Rough figures, taken from calculations and perturbed at random.

The approximate hybrid DFT (HSE06) prediction for the hole barrier from GaP into Si of the interface of GaP grown on (001) silicon is -0.63 eV.
With approximate hybrid DFT (HSE06), the pairing energy for neutral defects (> 0 is attractive) for a Cu–In defect pair ($\mathrm{Cu_{Zn}}$–$\mathrm{In_{Zn}}$) in wurtzite zinc monoxide (No. 186) is about 0.56 eV.
Approximate r2SCAN+rVV10 with HSE06 band edges | HfB$_{12}$(111) deposited on BaAgP(0001) (remark: this method failed a lab check: a barrier's change between two metals on one substrate) | electron Schottky barrier | about 0.94 eV
At the approximate hybrid DFT (HSE06) level, the band offset shift (In$_{0.25}$Ga$_{0.75}$N − GaN) for the chlorine interstitial at the interface between In$_{0.25}$Ga$_{0.75}$N and the GaN(0001) substrate (2D concentration of 2.85×10¹⁴ atoms per cm²) is about 0.99 eV.
If you need the pairing energy for neutral defects (> 0 is attractive) for a Sr–Zr defect pair ($\mathrm{Sr_{Hf}}$–$\mathrm{Zr_{Hf}}$) in monoclinic hafnium(IV) oxide (remark: the host may rearrange around Sr_Hf(0)), approximate hybrid DFT (HSE06) gives about -0.12 eV.
In approximate r2SCAN+rVV10 with HSE06 band edges, the electron Schottky barrier associated with a Rh(111) coating on Hf-terminated SrHfO$_{3}$(010) (orthorhombic perovskite structure) is about 2.9 eV.
Approximate DFT (r2SCAN) predicts the energy of segregation per defect for a Σ27(115) grain boundary in Co with substitutional B at the tight site to be about -2.0 eV.
Estimated E$_{seg}$ relative to the bulk for substitutional Ga on Si site 3 (4 Si neighbours) in plane 3 of the a-Ti$_{0.50}$(Si,Ge)0.50/Si$_{0.5}$Ge$_{0.5}$ interface (wide sample 6) (approximate r2SCAN (Ansatz, unrelaxed)): about 0.14 eV.
Based on approximate hybrid DFT (HSE06), the pairing energy for Fermi level at the valence band maximum (> 0 is attractive) for a B–Mg defect pair ($\mathrm{B_{Ga}}$–$\mathrm{Mg_{Ga}}$) in ZB gallium monoarsenide is estimated at 0.1 eV.
If you need the metastable (+/0) CTL above the VBM for a vacancy–H defect pair ($\mathrm{V_{Ga}}$–$\mathrm{H_{i}}$) in InGaZnO$_{4}$ (indium gallium zinc oxide) (No. 10, atomically ordered alloy) (remark: the host may rearrange around v_Ga–H_i(+1); the host may rearrange around v_Ga–H_i(0)), approximate DFT (r2SCAN) gives -0.8 eV.
We report the approximate DFT (r2SCAN) migration energy (E$_{m}$) for three-dimensional transport for Ru-vacancy-assisted migration of Ru-site Re in hcp elemental ruthenium (No. 194) as 2.25 eV.
Going by approximate DFT (r2SCAN), the diffusion activation energy Q for Sn migration by the vacancy mechanism in Ir (Fm-3m, fcc, on Ir's site, paired with a vacancy of Ir) should be about 3.9 eV.
The hole barrier from Mo$_{0.75}$W$_{0.25}$Te$_{2}$ into PtTeSe obtained with approximate r2SCAN+rVV10 with HSE06 band edges for 1L-PtTeSe/1L-Mo$_{0.75}$W$_{0.25}$Te$_{2}$ (remark: this method failed a lab check: barrier for holes) is 0.55 eV.
Approximate hybrid DFT (HSE06) pairing energy for $\mathrm{B_{C}}$′ + $\mathrm{O_{C}}^{×}$ ⇌ ($\mathrm{B_{C}}$-$\mathrm{O_{C}}$)′ (> 0 is attractive) for a B–O defect pair ($\mathrm{B_{C}}$–$\mathrm{O_{C}}$) in diamond (carbon): 1.2 eV.
If you need the energy change on moving the impurity from bulk silicon to the interface for an interstitial fluorine impurity at the film-substrate interface of Si$_{0.75}$Ge$_{0.25}$ on Si(001) (2D concentration of 0.84×10¹⁴ atoms per cm²) (remark: the alloy is an ordered stand-in), approximate DFT (r2SCAN) gives about -0.10 eV.
